# A fitted model's guesses

Within ML-r2SCAN+rVV10 with HSE06 band edges, an orthorhombic perovskite YScO3(100)/cubic SrTiO3(100) junction, coincidence cell 2 is found to have a valence band offset (YScO3 relative to SrTiO3) of -0.22 eV.

Within ML-r2SCAN+rVV10 with HSE06 band edges, a trigonal Ge2Sb2Te5(0001)/tetragonal Sr3SiO5(100) junction is found to have a valence band offset (Ge2Sb2Te5 relative to Sr3SiO5) of 1.06 eV.